Estimates for ideal, clean interfaces

We ran ML-r2SCAN+rVV10 on an orthorhombic YGe3 (010)/orthorhombic CoGe2 (111) junction and found that its interfacial work of separation is 2.49 J m-2. When an orthorhombic FeAl6 (100)/cubic SrMg (100) junction is calculated with ML-r2SCAN+rVV10, the interfacial work of separation is 1.8 J m-2. When a fcc Pt (110)/monoclinic Y2Si2O7 (110) junction is calculated with ML-r2SCAN+rVV10 (remark: this method failed a lab check: work of separation), the interfacial work of separation is 1.4 J m-2. We ran ML-r2SCAN+rVV10 on a cubic ZrRh3 (100)/cubic GaAs (110) junction (remark: this method failed a lab check: work of separation) and found that its interfacial work of separation is 3.2 J m-2. We ran ML-r2SCAN+rVV10 on Pm-3n V3Si(100) on F-43m Li2AgSb(100) (remark: this method failed a lab check: work of separation) and found that its interfacial work of separation is 2.25 J m-2. When a fluorite-type NiSi2 (111)/cubic Co2MnSi (111) junction is calculated with ML-r2SCAN+rVV10, the interfacial work of separation is 4.99 J m-2. When P-3m1 CaO2H2(0001) on I41/amd GdVO4(100) is calculated with ML-r2SCAN+rVV10, the interfacial work of separation is 0.52 J m-2. When I4/mcm Hf2Si(101) on Fm-3m LaMg3(100) is calculated with ML-r2SCAN+rVV10, the interfacial work of separation is 2.36 J m-2.